Machine-learning estimates, not calculations

{"formula": "Ba3SnO(100) grown on NbP(001)", "xc": "ML-r2SCAN+rVV10", "work of separation [J/m²]": 2.1}
{"formula": "P42/mnm TiO2(100) on Pm-3m CsAu(100)", "xc": "ML-r2SCAN+rVV10", "work of separation [J/m²]": 0.48}
{"formula": "Zr2InN(0001) grown on TiRe(111)", "xc": "ML-r2SCAN+rVV10", "work of separation [J/m²]": 4.51}
{"formula": "hexagonal Si3N4(10-10) grown on cubic C(111)", "xc": "ML-r2SCAN+rVV10", "work of separation [J/m²]": 3.18}
{"formula": "TiAl3(112) grown on Au(111)", "xc": "ML-r2SCAN+rVV10", "work of separation [J/m²]": 2.89}
{"formula": "Y2BiO2(001) grown on KBiS2(11-20)", "xc": "ML-r2SCAN+rVV10", "remark": "this method failed a lab check: work of separation", "work of separation [J/m²]": 1.57}
{"formula": "Cmcm V2B3(111) on R-3m SrSn2As2(0001)", "xc": "ML-r2SCAN+rVV10", "work of separation [J/m²]": 1.11}
{"formula": "Ta(111) grown on Ti2GaC(0001)", "xc": "ML-r2SCAN+rVV10", "work of separation [J/m²]": 4.01}
{"formula": "P6/mmm MgB2(10-11) on I-42d CuInTe2(001)", "xc": "ML-r2SCAN+rVV10", "remark": "this method failed a lab check: work of separation", "work of separation [J/m²]": 1.27}
{"formula": "Cmcm CaAg(001) on Pa-3 SrN2O6(110)", "xc": "ML-r2SCAN+rVV10", "remark": "this method failed a lab check: work of separation", "work of separation [J/m²]": 1.79}
{"formula": "Im-3m Na(111) on Fm-3m GeTe(100)", "xc": "ML-r2SCAN+rVV10", "remark": "this method failed a lab check: work of separation", "work of separation [J/m²]": 0.76}
{"formula": "O-terminated PtCoO2(0001) with a Sc(0001) overlayer", "xc": "ML-r2SCAN+rVV10", "remark": "this method has passed no lab check, and failed one on pairs that react", "work of separation [J/m²]": 6.41}
{"formula": "GaP(111)A grown on SrCuAs(0001)", "xc": "ML-r2SCAN+rVV10", "work of separation [J/m²]": 0.87}
{"formula": "Ta4AlC3(0001) grown on TaAs(103)", "xc": "ML-r2SCAN+rVV10", "work of separation [J/m²]": 3.54}
{"formula": "In(101) grown on Sb2Te(0001)", "xc": "ML-r2SCAN+rVV10", "work of separation [J/m²]": 0.5}
{"formula": "P-3m1 Ta2C(10-10) on P213 CoSi(100)", "xc": "ML-r2SCAN+rVV10", "work of separation [J/m²]": 4.91}
{"formula": "Pnma Ru2Si(010) on Fd-3m C(100)", "xc": "ML-r2SCAN+rVV10", "remark": "this method failed a lab check: work of separation", "work of separation [J/m²]": 4.4}
{"formula": "Pm-3m NdZn(110) on R-3m PtTe(0001)", "xc": "ML-r2SCAN+rVV10", "work of separation [J/m²]": 1.66}
{"formula": "P6/mmm NbB2(0001) on Pnma YAlO3(110)", "xc": "ML-r2SCAN+rVV10", "remark": "this method failed a lab check: work of separation", "work of separation [J/m²]": 2.17}
{"formula": "Im-3m Mo(100) on Fm-3m Au(100)", "xc": "ML-r2SCAN+rVV10", "work of separation [J/m²]": 3.75}
{"formula": "rhombohedral Ga2O3(01-12) grown on Sr2GeSe4(010)", "xc": "ML-r2SCAN+rVV10", "work of separation [J/m²]": 0.84}
{"formula": "LiI(100) grown on RbMnF3(100)", "xc": "ML-r2SCAN+rVV10", "work of separation [J/m²]": 0.62}
{"formula": "I4/mcm Ta2B(001) on Fm-3m Rh(100)", "xc": "ML-r2SCAN+rVV10", "work of separation [J/m²]": 5.94}
{"formula": "ThTe(110) grown on BaMoO3(100)", "xc": "ML-r2SCAN+rVV10", "work of separation [J/m²]": 2.28}
{"formula": "Ag(100) grown on CdGeAs2(110)", "xc": "ML-r2SCAN+rVV10", "remark": "this method failed a lab check: work of separation", "work of separation [J/m²]": 1.3}
{"formula": "RuAl(110) grown on BaZnF4(010)", "xc": "ML-r2SCAN+rVV10", "remark": "this method failed a lab check: work of separation", "work of separation [J/m²]": 0.57}
{"formula": "Ta2B(001) grown on InGaP2(100) [zincblende (110)]", "xc": "ML-r2SCAN+rVV10", "remark": "this method failed a lab check: work of separation", "work of separation [J/m²]": 3.2}
{"formula": "F-43m InP(110) on P-3m1 Cs2PtC2(10-10)", "xc": "ML-r2SCAN+rVV10", "work of separation [J/m²]": 0.34}
{"formula": "PdTe2(0001) grown on CrB(010)", "xc": "ML-r2SCAN+rVV10", "work of separation [J/m²]": 2.49}
{"formula": "Nb5Se4(100) grown on K2PtCl6(100)", "xc": "ML-r2SCAN+rVV10", "remark": "this method failed a lab check: work of separation", "work of separation [J/m²]": 0.22}
{"formula": "Ca(110) grown on Pd3Sn(111)", "xc": "ML-r2SCAN+rVV10", "work of separation [J/m²]": 2.2}
{"formula": "NiSi(011) grown on V2AlC(0001)", "xc": "ML-r2SCAN+rVV10", "work of separation [J/m²]": 4.27}